These calculated values have been blurred a little, so none is exact.

For the two-dimensional migration barrier ΔE$_{m}$ in the (1 0 0) plane (upper limit) for diffusion of O-site Cl via O vacancies in θ-Al$_{2}$O$_{3}$ (q = +3), the approximate DFT-r2SCAN value is about 3.2 eV.
Applied to Al migration by the interstitial mechanism in ZrO2 (P21/c, monoclinic, charge +3), approximate DFT-r2SCAN gives the upper-bound estimate of the three-dimensional migration energy barrier as 2.8 eV.
If you need the upper-bound estimate of the three-dimensional migration energy barrier for diffusion of interstitial Na in rutile O$_{2}$Sn (q = +1), approximate DFT-r2SCAN gives about 2.7 eV.
The approximate DFT-r2SCAN result for the upper-bound estimate of the three-dimensional migration energy barrier of Be migration by the vacancy mechanism in YOF (R-3m, rhombohedral, on Y's site, paired with a vacancy of Y, charge -4) (remark: The guest and the vacancy have formal charges of one sign, so they may repel, and be kept together only by the definition; The lowest form's or the saddle's largest moves, in the smaller cell and then in HSE06, add up to over 0.8 Å, so HSE06's value is less sure) is about 3.09 eV.
